Predictions of a model fitted to DFT for real and hypothetical materials.

## Yb2Hf3ZnTe3S2O22 in P-1
ML-DFT (r2SCAN) results
conduction-band effective mass: 35 mₑ

## Li11CaCo3F22 in C2/c
ML-r²SCAN+U results
conduction-band effective mass: 48 mₑ

## Sr3GaS4Br in Pnma
ML-r²SCAN+rVV10 results
conduction-band effective mass: 0.53 mₑ

## RbLaCoZr6Cl18 in P-31c
ML-r²SCAN+rVV10 results
conduction-band effective mass: 17.9 mₑ

## KNaSn2Sb2 in R-3
ML-r²SCAN+rVV10 results
conduction-band effective mass: 0.29 mₑ

## Ba2CrNpS6 in C2/m
ML-DFT (r2SCAN) results
conduction-band effective mass: 2.64 mₑ

## SnSbPH6Br3 in P3m1
ML-DFT (r2SCAN) results
conduction-band effective mass: 0.42 mₑ

## Ta6Ir2Pt5Sn7 in C2
ML-DFT (r2SCAN) results
conduction-band effective mass: 0.59 mₑ